CsLiS₅U₂ (space group I4/mcm), at T = 300 K; ML-r2SCAN; lattice thermal conductivity 1.9 W/(m K)
BiBr₁₃Cs₄HfU (space group Pm), at T = 300 K; ML-r²SCAN+U+rVV10; lattice thermal conductivity 0.4 W/(m K)
K2CdZnAs2 (space group Ibam), at 300 K; ML-r²SCAN+rVV10; lattice thermal conductivity 1.6 W/(m K)
CoCr3(PO4)4 (space group Imm2), at 300 K; ML-r²SCAN+U; lattice thermal conductivity 8 W/(m K)
Ba₃Ga₂N₄ (space group Pnna), at T = 300 K; ML-r2SCAN; lattice thermal conductivity 1.9 W/(m K)
magnesium scandium selenide (space group Fd3̄m), at T = 300 K; ML-r2SCAN; lattice thermal conductivity 7 W/(m K)
MgMnO₆Si₂ (space group C2/c), at T = 300 K; ML-r²SCAN+U; lattice thermal conductivity 5 W/(m K)
Na2InScTe4 (space group P-3m1), at 300 K; ML-r²SCAN+U; lattice thermal conductivity 1.4 W/(m K)
CuNbO₃ (space group P2₁/c), at T = 300 K; ML-r2SCAN; lattice thermal conductivity 3.0 W/(m K)
As₆Cr₃HgO₂₁Sr₂ (space group P1̄), at T = 300 K; ML-r²SCAN+U; lattice thermal conductivity 1.6 W/(m K)
Pd₄S₄Ti₂Zn (space group I4̄2m), at T = 300 K; ML-r2SCAN; lattice thermal conductivity 4 W/(m K)
La₃NS₃ (space group Pnma), at T = 300 K; ML-r2SCAN; lattice thermal conductivity 2.1 W/(m K)